Machine-learning estimates, not calculations

formula	space group	case	method	migration barrier [eV]
YF3	Pnma	B interstitial in the +1 charge state, orthorhombic	ML-estimated r2SCAN	0.89